Formula & Symmetry & Case & Theory & Remark & Result \\
\hline
KAlSe$_{2}$ & I4/mcm & - & ML-DFT-r2SCAN & - & static k value 7.8 \\
(010) AlCrB$_{3}$ surface & Cmcm & - & ML-DFT-r2SCAN & - & γ$_{surf}$ 1.98 J m⁻² \\
crystalline Tc3YN4 on amorphous Al2O3 & - & - & ML-DFT-r2SCAN & a learned potential made the glass; this method failed a lab check & EWF 3.69 eV \\
amorphous 64.9CaO·24.3P$_{2}$O$_{5}$·10.8Al$_{2}$O$_{3}$ & - & - & ML-r²SCAN with HSE06's shift & a learned potential made the glass; this method failed a lab check & predicted E$_{Tauc}$ 6.59 eV \\
(111) CaSn$_{2}$O$_{3}$ surface & C2/c & from the bulk band edges & ML-DFT-HSE06 & - & ionization potential 4.60 eV \\
WSe$_{2}$(0001) (P6$_{3}$/mmc) grown on ZrO$_{2}$(111) (Fm$\bar{3}$m) & - & - & ML-r²SCAN+rVV10 & this method failed a lab check & work of separation per unit area 0.37 J m⁻² \\
Fm-3m KBr(100) on Fd-3m Si(111), fit 2 & - & - & ML-r²SCAN+rVV10 & this method failed a lab check & work of separation per unit area 0.52 J m⁻² \\
MgCoMo$_{4}$O$_{8}$ & F$\bar{4}$3m & V$_{Mg}$ defect, in the growth regime where the defect forms most readily & ML-r²SCAN with HSE06 band edges & further charges may be stable & defect formation enthalpy with the Fermi energy at midgap 1.25 eV \\
SrF$_{2}$ (strontium difluoride) & P4$_{2}$/mnm & Sr vacancy (V$_{Sr}$) diffusion, ion charge: 2, path: the easiest & ML-HSE06 on a learned potential's paths & - & migration energy 1.22 eV \\
Na$_{3}$In$_{3}$Mg$_{5}$ & P$\bar{4}$3m & - & ML-r²SCAN+rVV10 & - & formation energy per atom -0.10 eV atom⁻¹ \\
AlSc2IO8 & Cmmm & - & ML-DFT-r2SCAN & - & effective mass of a hole (m*$_{h}$) 1.95 m₀ \\
InGaN2 & Pmc21 & C on N's site & ML-r²SCAN with HSE06 band edges & further charges may be stable & transition level ε(0/-) measured from the VBM 0.73 eV \\
Hf$_{3}$Lu electrode on a-HfO$_{2}$, with 4.5 interfacial O atoms per nm² & - & - & ML-DFT-r2SCAN & a learned potential made the glass & work of separation W$_{sep}$ without relaxation 3.77 J m⁻² \\
LiIrS2 & R-3m & - & ML-DFT-r2SCAN & - & static k value 19.7 \\
CrPd4Au5 & P4/mmm & - & ML-DFT-r2SCAN & - & Drude plasma frequency 4.83 eV \\
Td-WTe$_{2}$/ML WSi$_{2}$N$_{4}$ junction & - & - & ML-r²SCAN+rVV10 with HSE06 band edges & this method failed a lab check & Schottky barrier height for electrons 1.58 eV \\